| Compound | Theory | Remark | W$_{sep}$ [J m-2] |
|---|---|---|---|
| YZn(110)/InAs(110) interface | ML-r²SCAN+rVV10 | this method failed a lab check | 1.86 |